Task: estimate the ML-r²SCAN+rVV10 result for the (010) surface plane of orthorhombic Al₄Te₃ (No. 38).
Answer: electron work function 4.31 eV

Q: What does ML-r2SCAN meta-GGA give for the (01-18) surface of Hf4Ge (R-3m)?
A: The electron work function is 3.94 eV.

Q: What does ML-r2SCAN meta-GGA give for the (010) surface plane of orthorhombic AgB₂Ru₂ (No. 71)?
A: The electron work function is 4.46 eV.

Q: What does ML-r²SCAN+rVV10 give for the (110) surface plane of tetragonal Bi₄In₁₅Sb (No. 123)?
A: The electron work function is 4.09 eV.

Task: estimate the ML-r2SCAN meta-GGA result for the (112) surface plane of orthorhombic InSc₂Te (No. 63).
Answer: electron work function 3.74 eV

Task: estimate the ML-r²SCAN+rVV10 result for the (100) surface plane of tetragonal As₂InOs (No. 113).
Answer: electron work function 4.70 eV

Task: estimate the ML-r2SCAN meta-GGA result for the (101) surface plane of monoclinic AgAlBa₃ (No. 11).
Answer: electron work function 2.26 eV

Q: What does ML-r2SCAN meta-GGA give for the (201) surface plane of monoclinic PSi₃₁Ti₁₄Zr₂ (No. 5)?
A: The electron work function is 4.38 eV.

Task: estimate the ML-r2SCAN meta-GGA result for the (001) surface plane of orthorhombic CoNbP (No. 62).
Answer: electron work function 4.14 eV

Task: estimate the ML-r²SCAN+rVV10 result for the (022̄1) surface plane of trigonal FeOs₄RuSb₁₂ (No. 164).
Answer: electron work function 4.67 eV

Task: estimate the ML-r2SCAN meta-GGA result for the (123) surface of Mn5Al6 (Immm).
Answer: electron work function 4.50 eV

Q: What does ML-r2SCAN meta-GGA give for the (110) surface plane of tetragonal Al₉CaPd₂ (No. 141)?
A: The electron work function is 4.02 eV.

Q: What does ML-r2SCAN meta-GGA give for the (101̄2) surface plane of hexagonal BiCaCu (No. 194)?
A: The electron work function is 3.54 eV.

Q: What does ML-RPBE give for the (131) surface of Fe3Mg4 (C2/m)?
A: The electron work function is 3.64 eV.

Q: What does ML-r2SCAN meta-GGA give for the (312) surface plane of orthorhombic AlCa₂O₅Ti (No. 46)?
A: The electron work function is 2.99 eV.

Q: What does ML-r²SCAN+rVV10 give for the (100) surface plane of monoclinic Eu₃IrSi₄ (No. 12)?
A: The electron work function is 2.61 eV.

Task: estimate the ML-DFT-LDA result for the (112̄2) surface plane of hexagonal BaCa₆Sr₆ (No. 191).
Answer: electron work function 2.85 eV

Task: estimate the ML-r2SCAN meta-GGA result for the (01-12) surface of Ni3CuGa2 (P-3m1).
Answer: electron work function 4.86 eV

Q: What does ML-r2SCAN meta-GGA give for the (010) surface plane of orthorhombic Ge₄Sc₃Si₂Th₃ (No. 20)?
A: The electron work function is 3.82 eV.

Q: What does ML-r2SCAN meta-GGA give for the (110) surface plane of tetragonal Bi₆Br₂LaSr₇ (No. 123)?
A: The electron work function is 3.49 eV.

Q: What does ML-r2SCAN meta-GGA give for the (010) surface plane of orthorhombic AlAu₃Zn₃ (No. 63)?
A: The electron work function is 4.56 eV.

Q: What does ML-r2SCAN meta-GGA give for the (001) surface plane of orthorhombic AsAu₃Cd₂ (No. 64)?
A: The electron work function is 4.59 eV.

Task: estimate the ML-r²SCAN+rVV10 result for the (101̄1) surface plane of hexagonal AsNi₃ (No. 194).
Answer: electron work function 4.71 eV

Q: What does ML-r2SCAN meta-GGA give for the (100) surface plane of orthorhombic C₃Co₂Mo₅Pa₂V₃ (No. 33)?
A: The electron work function is 3.95 eV.